# Values estimated by a neural network for materials that may not exist (not calculations)

We ran ML-r2SCAN+rVV10 on RbRhUS3 (Cmcm) and found that its reflectance (450 nm) is 28.0 %.

We ran ML-r²SCAN on BaTi$_2$Co$_4$Sn (Pmm2, No. 25) and found that its reflectance (450 nm) is 50.9 %.

We ran ML-r²SCAN on LaCaZn$_2$In$_2$ (P$\bar{3}$m1, No. 164) and found that its reflectance (450 nm) is 49.2 %.

When Y$_2$Be$_5$Al (I4/mmm, No. 139) is calculated with ML-r²SCAN, the reflectance (450 nm) is 50.1 %.